monolayer WSe2 on AuAl2(111) by ML-r2SCAN+rVV10 with HSE06 band edges (remark: this method failed a lab check) → E_c − E_F at the interface 0.73 eV
monolayer GaTe contacted by TiN(100) by ML-r2SCAN+rVV10 with HSE06 band edges (remark: this method failed a lab check) → E_c − E_F at the interface 0.18 eV
monolayer HfSe2 on Ru(10-11) by ML-r2SCAN+rVV10 with HSE06 band edges (remark: this method failed a lab check) → E_c − E_F at the interface 0.29 eV
monolayer SnS₂ contacted by Cu(100) by ML-r2SCAN+rVV10 with HSE06 band edges (remark: this method failed a lab check) → E_c − E_F at the interface 0.47 eV
monolayer HfS₂ contacted by PtTe by ML-r2SCAN+rVV10 with HSE06 band edges (remark: this method failed a lab check) → E_c − E_F at the interface 0.28 eV
monolayer Sb₂Te₃ contacted by As(0001) by ML-r2SCAN+rVV10 with HSE06 band edges (remark: this method failed a lab check) → E_c − E_F at the interface -0.11 eV
monolayer HfSe2 on Hf(10-10) by ML-r2SCAN+rVV10 with HSE06 band edges (remark: this method failed a lab check) → E_c − E_F at the interface 0.26 eV
monolayer HfSe₂ contacted by Mo(100) by ML-r2SCAN+rVV10 with HSE06 band edges (remark: this method failed a lab check) → E_c − E_F at the interface 0.24 eV
monolayer ZrNCl contacted by In(101) by ML-r2SCAN+rVV10 with HSE06 band edges (remark: this method failed a lab check) → E_c − E_F at the interface 0.16 eV
monolayer MoSSe (Se side down) on Fe(100) by ML-r2SCAN+rVV10 with HSE06 band edges (remark: this method failed a lab check) → E_c − E_F at the interface 0.63 eV
monolayer Sb2Te3 on NbSe2 by ML-r2SCAN+rVV10 with HSE06 band edges (remark: this method failed a lab check) → E_c − E_F at the interface 0.55 eV
monolayer PdSe₂ contacted by PtTe₂ by ML-r2SCAN+rVV10 with HSE06 band edges (remark: this method failed a lab check) → E_c − E_F at the interface 0.77 eV
monolayer GeS on In(101) by ML-r2SCAN+rVV10 with HSE06 band edges (remark: this method failed a lab check) → E_c − E_F at the interface 0.81 eV
monolayer PtS₂ contacted by Cu(100) by ML-r2SCAN+rVV10 with HSE06 band edges (remark: this method failed a lab check) → E_c − E_F at the interface 1.03 eV
monolayer GaTe on As(01-12) by ML-r2SCAN+rVV10 with HSE06 band edges (remark: this method failed a lab check) → E_c − E_F at the interface 0.82 eV
monolayer BiOBr contacted by Al(110) by ML-r2SCAN+rVV10 with HSE06 band edges (remark: this method failed a lab check) → E_c − E_F at the interface -0.51 eV
monolayer Bi2Se3 on Nb2CS2 by ML-r2SCAN+rVV10 with HSE06 band edges (remark: this method failed a lab check) → E_c − E_F at the interface 0.17 eV
monolayer InSe on RuAl(110) by ML-r2SCAN+rVV10 with HSE06 band edges (remark: this method failed a lab check) → E_c − E_F at the interface 0.84 eV
monolayer ZrS₂ contacted by HfN(100) by ML-r2SCAN+rVV10 with HSE06 band edges (remark: this method failed a lab check) → E_c − E_F at the interface 0.32 eV
monolayer MoTe₂ contacted by ZrSiSe by ML-r2SCAN+rVV10 with HSE06 band edges (remark: this method failed a lab check) → E_c − E_F at the interface 1.16 eV
monolayer Sb₂Te₃ contacted by Zn(101̄0) by ML-r2SCAN+rVV10 with HSE06 band edges (remark: this method failed a lab check) → E_c − E_F at the interface -0.15 eV
monolayer α-In₂Se₃ (octahedral In down) contacted by IrTe₂ by ML-r2SCAN+rVV10 with HSE06 band edges (remark: this method failed a lab check) → E_c − E_F at the interface -0.16 eV
monolayer SnS contacted by Nb(100) by ML-r2SCAN+rVV10 with HSE06 band edges (remark: this method failed a lab check) → E_c − E_F at the interface 0.85 eV
monolayer SnS2 on VS2 by ML-r2SCAN+rVV10 with HSE06 band edges (remark: this method failed a lab check) → E_c − E_F at the interface 0.61 eV